According to ML-r2SCAN+rVV10 with HSE06 band edges, Pm-3m SrTiO3(110) on P2/c MgWO4(110) has a valence band offset ΔE_v (positive if lower in the substrate) of 1.0 eV. At the ML-r2SCAN+rVV10 with HSE06 band edges level, Pnma InSbS3(001) on I41/a CaMoO4(001) shows a valence band offset ΔE_v (positive if lower in the substrate) of 2.0 eV. According to ML-r2SCAN+rVV10 with HSE06 band edges, P21 HfZrO4(001) [ferroelectric hafnia (100)] on Cm ScAl3N4(010) [wurtzite (11-20)] has a valence band offset ΔE_v (positive if lower in the substrate) of -1.1 eV. At the ML-r2SCAN+rVV10 with HSE06 band edges level, a P-4m2 InGaP2(001) [zincblende (100)]/Pna2_1 CdP2(110) junction shows a valence band offset ΔE_v (positive if lower in the substrate) of 0.2 eV. According to ML-r2SCAN+rVV10 with HSE06 band edges, a P-4m2 Ga2AsP(112) [zincblende (110)]/P6_3/mmc BaAgP(0001) junction has a valence band offset ΔE_v (positive if lower in the substrate) of -1.3 eV. At the ML-r2SCAN+rVV10 with HSE06 band edges level, P213 FeSi(110) on F-43m NbRuSb(110) shows a valence band offset ΔE_v (positive if lower in the substrate) of 0.1 eV. According to ML-r2SCAN+rVV10 with HSE06 band edges, R-3m B6P(10-11) on Cmcm DyCl3(010) (remark: 4f levels left out) has a valence band offset ΔE_v (positive if lower in the substrate) of 1.6 eV. At the ML-r2SCAN+rVV10 with HSE06 band edges level, a F-43m GaAs(110)/F-43m SiC(110) junction shows a valence band offset ΔE_v (positive if lower in the substrate) of 1.1 eV. According to ML-r2SCAN+rVV10 with HSE06 band edges, a C2/c GdNbO4(010)/Fm-3m SrCl2(110) junction, lattice match 2 (remark: 4f levels left out) has a valence band offset ΔE_v (positive if lower in the substrate) of -0.4 eV. At the ML-r2SCAN+rVV10 with HSE06 band edges level, a F-43m GaAs(110)/Cmcm InI(010) junction shows a valence band offset ΔE_v (positive if lower in the substrate) of 0.1 eV. At the ML-r2SCAN+rVV10 with HSE06 band edges level, a P6_3/mmc WS2(0001)/R-3 ZnPdF6(0001) junction, lattice match 2 shows a valence band offset ΔE_v (positive if lower in the substrate) of 3.4 eV. According to ML-r2SCAN+rVV10 with HSE06 band edges, a P-3m1 ZrS2(0001)/Pnnm OsAs2(001) junction has a valence band offset ΔE_v (positive if lower in the substrate) of -0.7 eV.